| Crystal | Functional | Remark | Result |
|---|---|---|---|
| amorphous Si66Mg31Zr3 oxynitride with 35% N | ML-r2SCAN+rVV10 | a learned potential made the glass | tensile modulus 134 GPa |
| non-crystalline As–Sb–Se (20 at.% As, 17 at.% Sb and 63 at.% Se) | ML-r2SCAN+rVV10 | a learned potential made the glass | energy of formation from the elements -0.08 eV per atom |